# A fitted model's guesses for possibly hypothetical materials (not simulated directly)

Within ML-r²SCAN+rVV10, amorphous Zr52La25Hf23 oxide (remark: a learned potential made the glass) is found to have a modulus of elasticity in tension of 121 GPa.